| Compound | Space group | Theory | Elastic constant (C12) [GPa] |
|---|---|---|---|
| Mg3Au | I4/mmm | ML-r2SCAN meta-GGA | 51 |
| Mn2SiAg2O9F4 | P-1 | ML-r2SCAN+rVV10 and r2SCAN | 28 |
| Hf2BeNbZn3Mo | P4/mmm | ML-r2SCAN meta-GGA | 102 |
| Zr2Zn | I4/mmm | ML-r2SCAN meta-GGA | 58 |
| SmOs2Sn2 | I4/mmm | ML-r2SCAN meta-GGA | 108 |
| YAc2V9 | R-3m | ML-r2SCAN meta-GGA | 59 |
| Ga2CuTe2Se | P-1 | ML-r2SCAN+rVV10 and r2SCAN | 25 |
| La2Ni2InAl | Cm | ML-r2SCAN meta-GGA | 48 |